Machine-learning estimates, not calculations

According to estimated r2SCAN, the -2 state of Ti_Zn–V_Zn pair in ZnSe (space group F-43m) (zinc-blende) has a migration barrier of 1.62 eV.
According to ML-estimated HSE06, Na on Al's site next to interstitial O in corundum (Al2O3) has a charge-conserving binding energy for Na_Al(0) + O_i(+1) → Na_Al–O_i(+1) of 1.63 eV.
At the ML-estimated HSE06 level, the 0 state of Se(i) in SiO2 (α-quartz) shows a migration barrier of 0.74 eV.
According to estimated HSE06, F substituting for S paired with a Re atom occupying a Mo site in 2H-MoS2 (space group P63/mmc) has a binding energy in the neutral charge state of 0.39 eV.